A fitted model's guesses for possibly hypothetical materials

[ML-DFT-r2SCAN] GaNi2CoTi2 (P-3m1, #164): bulk modulus = 171 GPa
[ML-DFT-r2SCAN] Pd7Mg4Sb4 (P-43m, #215): estimated band gap = 0.00 eV